Estimated by a model fitted to DFT

We ran ML-estimated r2SCAN+rVV10 on Ce(001) on La-ended La2SiO5(010) (X1 oxyorthosilicate structure) (remark: this method failed a lab check: a work of adhesion's change between two substrates) and found that its work of separation is 1.5 J/m². When I4/mmm Ba2ZrS4(001) on Pnma Ca2Ge(001) is calculated with ML-estimated r2SCAN+rVV10, the work of separation is 0.9 J/m². We ran ML-estimated r2SCAN+rVV10 on P21/c Pt5Se4(001) on Pm-3m Ti3AlC(110) and found that its work of separation is 3.8 J/m². We ran ML-estimated r2SCAN+rVV10 on a cubic ZnSe(111)A/cubic Na2S(111) junction and found that its work of separation is 0.5 J/m². When a monoclinic Nb2Se(100)/cubic LuMg(111) junction is calculated with ML-estimated r2SCAN+rVV10, the work of separation is 2 J/m². When a body-centered cubic Na(111)/orthorhombic CoB(001) junction is calculated with ML-estimated r2SCAN+rVV10, the work of separation is 1.8 J/m². When a rhombohedral IrF3(01-12)/monoclinic Nb2O5(100) junction is calculated with ML-estimated r2SCAN+rVV10, the work of separation is 1.6 J/m². When a cubic BeSe(100)/cubic Cs2PtCl6(100) junction is calculated with ML-estimated r2SCAN+rVV10, the work of separation is 0.4 J/m². We ran ML-estimated r2SCAN+rVV10 on Im-3m W(110) on P4/mmm FePt(001) and found that its work of separation is 5.7 J/m². When a tetragonal Ta2Si(101)/tetragonal PtS(101) junction is calculated with ML-estimated r2SCAN+rVV10 (remark: this method failed a lab check: work of separation), the work of separation is 2.8 J/m². We ran ML-estimated r2SCAN+rVV10 on Fm-3m Ag(111) on I-42d ZnSnP2(110) (remark: this method failed a lab check: work of separation) and found that its work of separation is 1.4 J/m². We ran ML-estimated r2SCAN+rVV10 on a TiSi2(010) [Cmcm]/cubic LaZn(110) junction and found that its work of separation is 2.7 J/m². We ran ML-estimated r2SCAN+rVV10 on a rhombohedral YOF(0001)/cubic Xe(111) junction and found that its work of separation is 0.2 J/m². When the Sc(0001)–Hf-terminated orthorhombic perovskite-structured SrHfO3(101) interface is calculated with ML-estimated r2SCAN+rVV10 (remark: this method failed a lab check: a work of adhesion's change between two substrates), the work of separation is 1.9 J/m². We ran ML-estimated r2SCAN+rVV10 on a face-centered cubic Al(110)/ilmenite-type CaSnO3(01-12) junction (remark: this method failed a lab check: work of separation) and found that its work of separation is 1.6 J/m². We ran ML-estimated r2SCAN+rVV10 on a cubic NiMnSb(111)/rhombohedral BaTiF6(11-20) junction (remark: this method failed a lab check: work of separation) and found that its work of separation is 1 J/m². When a trirutile-type Bi2MgO6(110)/tetragonal BaTe2(112) junction is calculated with ML-estimated r2SCAN+rVV10, the work of separation is 1.7 J/m². We ran ML-estimated r2SCAN+rVV10 on P-3m1 Ni2In3(01-11) on Fm-3m DyH2(110) and found that its work of separation is 1.5 J/m². We ran ML-estimated r2SCAN+rVV10 on P4/mmm NbRu(101) on I4/mmm Ba2ZrO4(001) (remark: this method failed a lab check: work of separation) and found that its work of separation is 1.6 J/m². We ran ML-estimated r2SCAN+rVV10 on F-43m AlAs(111)B on I4/mcm TlInSe2(100) and found that its work of separation is 0.8 J/m². We ran ML-estimated r2SCAN+rVV10 on a cubic MgPd(100)/tetragonal Y2BiO2(101) junction and found that its work of separation is 1.6 J/m². We ran ML-estimated r2SCAN+rVV10 on Fm-3m TaN(100) on Fm-3m K2PtCl6(100) (remark: this method failed a lab check: work of separation) and found that its work of separation is 0.5 J/m². When a tetragonal Ta5Ge3(110)/cubic HoTl(100) junction is calculated with ML-estimated r2SCAN+rVV10, the work of separation is 3.4 J/m². When an orthorhombic Pd7Se4(010)/orthorhombic Y4C5(110) junction is calculated with ML-estimated r2SCAN+rVV10, the work of separation is 2.5 J/m².